Calculated results with some random noise added

Calculations on substitutional Mn on the Ga sublattice beside a Cd_Ga substitution in wurtzite GaN (P63mc) with approximate HSE06 yield a binding energy (positive if they attract) (Fermi level at the valence band's top) of 0.4 eV.

Calculations on interstitially diffusing Co with charge +1 in GaP (zinc-blende, unpaired electrons: 2) with approximate r2SCAN yield a migration barrier (in all three dimensions) of 0.68 eV.

Calculations on vacancy-mediated chlorine diffusion in Al2O3 (C2/m) (θ-phase, on O's site, paired with a vacancy of O, charge +3) with approximate r2SCAN yield a migration energy (along [0 1 0]) of 2.12 eV.

With approximate HSE06, we obtain for the O_C-P_Si pair in 4H-SiC a thermodynamic charge transition level (+3/+2) from the valence band of 0.16 eV.

With approximate HSE06, we obtain for S at a site normally held by O adjacent to W at a site normally held by Hf in monoclinic HfO2 (remark: S_O–W_Hf(+6) may not be converged; the host may rearrange around S_O–W_Hf(+6); a level of S_O–W_Hf may be missing) a transition level above valence band (+6/+4) of 1.14 eV.

With approximate HSE06, we obtain for Y on Hf's site next to Y on Zr's site in HfZrO4 (Pc) (an ordered alloy) a neutral binding energy of 0.55 eV.

With approximate HSE06, we obtain for the 1NN complex of Ti occupying one Zr site with Hf occupying one Zr site in monoclinic ZrO2 a +1/0 thermodynamic level (from VBM) of 0.17 eV.

Calculations on a complex of Be in place of one Ga atom and Zn in place of one Ga atom in beta-Ga2O3 with approximate HSE06 yield a pair binding energy for a Fermi level at the conduction band's bottom of -0.06 eV.

With approximate HSE06, we obtain for one Hf atom in place of a host La atom paired with the O monovacancy at nearest-neighbour distance in hexagonal La2O3 (P-3m1) a transition level above valence band (+3/+2) of 4.23 eV.